{"formula": "W₂Ni₇", "sg": "C2/m", "xc": "ML-r²SCAN", "formation energy [eV atom⁻¹]": -0.02}
{"formula": "SrMgNbInB₄O₁₂", "sg": "P4̄", "xc": "ML-r²SCAN", "formation energy [eV atom⁻¹]": -2.70}